# Predictions of a model fitted to DFT for known or invented materials

We ran ML-r2SCAN+rVV10 on CrZr₂₇Te₂₆ in #38 and found that its interband ε2 (2 eV) is 15.8. When TiLa3H2C2 in P3m1 is calculated with ML-r2SCAN, the Young's modulus is 89 GPa. We ran ML-r2SCAN on Sr₃AgPd₇Pt₉Au₄ in #64 and found that its sunlight absorbed by an opaque piece is 35.8 %. When La2SiSb in Cmcm is calculated with ML-r2SCAN+rVV10, the formation energy with spin-orbit coupling is -1.10 eV/atom. We ran ML-r2SCAN on CaRh₂(SeO₃)₄ in #13 and found that its mean sound speed is 2.86 km/s. When BaLaYWO₆ in #2 is calculated with ML-r2SCAN+U shifted to the HSE06 gap, the onset of direct absorption at 1 per μm is 2.06 eV. When MgGaF5 in P-1 (at 300 K) is calculated with ML-r2SCAN, the median lifetime (heat carriers) is 4.4 ps. We ran ML-r2SCAN on a neutral Th vacancy (V_Th) in CeTh₃O₈ in #144 (at the Th-rich extreme) and found that its change of net moment is 0.07 μB.